At the ML-DFT (r2SCAN) level, Ba3 Nb1 O9 Ta1 Tl1 (P-1, No. 2) shows a hole effective mass of 1.09 m_0. According to ML-r²SCAN+U, Mn1 Mo1 O6 Sr2 (P1, No. 1) has a hole effective mass of 2.26 m_0. According to ML-r²SCAN+U, As4 Cr1 O11 (P21/c, No. 14) has a hole effective mass of 18.6 m_0. At the ML-DFT (r2SCAN) level, Mg2Te6SeSO24 (C2/m) shows a hole effective mass of 4.0 m_0. At the ML-r²SCAN+rVV10 level, Br1 Cu1 H1 O1 (Ibam, No. 72) shows a hole effective mass of 1.48 m_0. According to ML-DFT (r2SCAN), As1 Na1 O7 P2 (P1, No. 1) has a hole effective mass of 4.2 m_0. At the ML-DFT (r2SCAN) level, C2S (Pc, No. 7) shows a hole effective mass of 8.5 m_0. At the ML-r²SCAN+rVV10 level, Cu1 Rb3 Te2 (R-3c, No. 167) shows a hole effective mass of 8.2 m_0. According to ML-DFT (r2SCAN), Ag5ErSe4 (Immm) has a hole effective mass of 0.41 m_0. According to ML-DFT (r2SCAN), Ba1 Be2 Cu3 F12 (P-1, No. 2) has a hole effective mass of 28.1 m_0. At the ML-r²SCAN+rVV10 level, Ba5 Mg1 S6 (C2/m, No. 12) shows a hole effective mass of 1.22 m_0. At the ML-DFT (r2SCAN) level, Cd2 Cs3 F18 Mg4 Rb3 (P4/mmm, No. 123) shows a hole effective mass of 3.7 m_0. According to ML-DFT (r2SCAN), Cs2ZnCl2Br2 (I4/mmm) has a hole effective mass of 2.45 m_0. According to ML-DFT (r2SCAN), Al2 B2 H2 K2 O18 P4 (P-1, No. 2) has a hole effective mass of 6.9 m_0. At the ML-DFT (r2SCAN) level, ZnMn3O7 (P63) shows a hole effective mass of 7.4 m_0. At the ML-r²SCAN+U+rVV10 level, Cl9 Mo2 Rb3 (P63/mmc, No. 194) shows a hole effective mass of 5.0 m_0. According to ML-r²SCAN+rVV10, Cl3 Rb1 S1 (P1, No. 1) has a hole effective mass of 4.4 m_0. According to ML-DFT (r2SCAN), aluminium oxyfluoride (R-3m, No. 166) has a hole effective mass of 3.5 m_0. According to ML-DFT (r2SCAN), H12 Ir2 Mg3 (Cm, No. 8) has a hole effective mass of 2.62 m_0. According to ML-r²SCAN+rVV10, C14H16MgN10O8 (P-1, No. 2) has a hole effective mass of 11.9 m_0. At the ML-DFT (r2SCAN) level, Cu1 Gd2 S4 Tl1 (Cmcm, No. 63) shows a hole effective mass of 1.17 m_0. At the ML-DFT (r2SCAN) level, Ba6Sc2Ti4O17 (P63/mmc) shows a hole effective mass of 2.75 m_0. At the ML-DFT (r2SCAN) level, Cd2 Ge2 Na4 Si3 (Pmn21, No. 31) shows a hole effective mass of 0.40 m_0. At the ML-r²SCAN+U+rVV10 level, Cl11 Cu1 Fe2 K2 Rb1 (C2/m, No. 12) shows a hole effective mass of 7.3 m_0.